As a reference point, Sr4ErB3O10 has an ML-estimated thermal conductivity of 0.0063 W/(cm K).

As a reference point, K5AlGe2 has an ML-estimated thermal conductivity of 0.008 W/(cm K).